Estimates, from a fitted model

# ML-estimated Knoop hardness [GPa]; ML-estimated atomic volume [Å³]; ML-estimated bulk modulus [GPa]; ML-estimated melting point [K]
Sr5Sn4Hg: 1.74 33 34.8 1323
Si12Cu: 8.5 17.9 92 1107
Pt1.059Ir0.012Fe1.94Ni0.962Cu0.027: 2.54 12.7 194 1661
Tb3NiGe2: 5.0 22 84 1692
B2GaZr2: 12.3 13.9 158 2135
Gd0.46Ho2.54TaO7: 8.7 13.2 157 2430
C2Sb3: 4.11 21 33.3 900
MgSn4N6: 14.1 12.6 166 1656
Nb2B3: 26.0 10.1 277 3202
Pd4GeNi3: 3.63 13.3 184 1359
BaHoCuS3: 2.88 23 59 1614
Cu6Eu5: 1.34 25 33.4 845
Pbcn Bi4Dy2O9: 4.16 16.0 70 1443
I-42d CuMgO2: 7.3 9.8 131 1782
CsZnAs: 2.24 31 31.7 1173